Note: every value here is a machine-learned estimate of the named method's result; none was calculated or measured. Some random noise has been added.

Estimated segregation energy for one Ru atom in an interstitial position at an interface site in the Cr3Ga/Si(111) stack (remark: an idealized interface) (surrogate r2SCAN): -2.4 eV.
For a system consisting of a single Cl interstitial placed at the Ca5Si3 (relaxed from COD 1525743)-on-Ge(111) interface (remark: an idealized interface), the surrogate r2SCAN bulk-to-interface transfer energy (dopant energy at the best interface site minus that in the semiconductor) is -6.28 eV.
Surrogate r2SCAN predicts the segregation energy (negative when the best interface site is more stable than a site inside the semiconductor) for a single Bi atom replacing Si where W meets SiGe(001) (remark: an idealized interface) to be -0.8 eV.
The surrogate r2SCAN segregation energy (dopant energy at the best interface site minus that inside the semiconductor) for the Gd/SiGe(001) heterointerface hosting the Sb-on-Si substitution (remark: an idealized interface) is -2.60 eV.
When the Zn_Si substitutional defect located at the Si(110)/GdSi2 boundary (remark: an idealized interface) is treated with surrogate r2SCAN, the interfacial dopant segregation energy is -2.3 eV.
We consider the O_i defect at the plane of contact between Ir (fcc) and Si(110) (remark: an idealized interface), for which the surrogate r2SCAN best-site segregation energy is about -0.80 eV.
